Values estimated by a neural network for materials that may not exist.

With ML-r²SCAN, we obtain for PdNb3S6 (P6322) a real part of the dielectric function at 633 nm of 10.
Calculations on Cu5Pt2 (Ibam) with ML-r²SCAN yield a real part of the dielectric function at 633 nm of -10.
With ML-r²SCAN, we obtain for Mo6RuAl (P4/mbm) a real part of the dielectric function at 633 nm of -3.
With ML-r²SCAN+U, we obtain for V7S12 (Im-3) a real part of the dielectric function at 633 nm of 8.
Calculations on tetragonal AuRh4Mg2Sb3 (P-4m2) with ML-r²SCAN yield a real part of the dielectric function at 633 nm of -2.
Calculations on monoclinic Se2ZrNbTe4 (P2/m) with ML-r²SCAN+rVV10 yield a real part of the dielectric function at 633 nm of 4.
With ML-r²SCAN, we obtain for CrNi14Pd6Rh5 (P-62m) a real part of the dielectric function at 633 nm of -14.
With ML-r²SCAN, we obtain for orthorhombic Sc5Zr8La14Sr7 (Amm2) a real part of the dielectric function at 633 nm of -7.
Calculations on orthorhombic Al5IrRhSr (Imm2) with ML-r²SCAN yield a real part of the dielectric function at 633 nm of -7.
Calculations on Pa5Se5Te2 (C2/m) with ML-r²SCAN+rVV10 yield a real part of the dielectric function at 633 nm of 4.
Calculations on cubic GaIn3Sb4 (P-43m) with ML-r²SCAN+rVV10 yield a real part of the dielectric function at 633 nm of 14.
With ML-r²SCAN, we obtain for rhombohedral ZnMg3Sr2 (R-3m) a real part of the dielectric function at 633 nm of -13.
With ML-r²SCAN, we obtain for cubic LiGe6Se8 (Pm-3m) a real part of the dielectric function at 633 nm of 18.
Calculations on TaPdMo14 (Cmmm) with ML-r²SCAN yield a real part of the dielectric function at 633 nm of -4.
Calculations on tetragonal Pt2LaSi2 (I4/mmm) with ML-r²SCAN yield a real part of the dielectric function at 633 nm of -2.
With ML-r²SCAN, we obtain for tetragonal Co4Cu3PdSr2 (P-4m2) a real part of the dielectric function at 633 nm of -5.
Calculations on tetragonal Mo4NbSi3 (I4/mcm) with ML-r²SCAN yield a real part of the dielectric function at 633 nm of 0.
With ML-r²SCAN, we obtain for tetragonal AuPd6Sn4In2Tb2 (P-4m2) a real part of the dielectric function at 633 nm of -5.
With ML-r²SCAN, we obtain for orthorhombic Pd8Y2Ge (Amm2) a real part of the dielectric function at 633 nm of -5.
With ML-r²SCAN+rVV10, we obtain for RaBaPt (F-43m) a real part of the dielectric function at 633 nm of -4.
Calculations on orthorhombic Be2HoSiC (Cmcm) with ML-r²SCAN yield a real part of the dielectric function at 633 nm of 3.
Calculations on tetragonal Pt9Ag4Al2Mg3 (P4/mmm) with ML-r²SCAN yield a real part of the dielectric function at 633 nm of -8.
With ML-r²SCAN, we obtain for tetragonal Ti9Zr3Sb8As4 (P-42m) a real part of the dielectric function at 633 nm of 5.
Calculations on Cu3S4 (R3m) with ML-r²SCAN yield a real part of the dielectric function at 633 nm of 1.